Properties predicted by machine learning for possibly hypothetical materials (not calculations):

We ran ML-r2SCAN meta-GGA on amorphous Si48S52 (remark: a learned potential made the glass) and found that its static dielectric constant ε$_{0}$ is 6.44.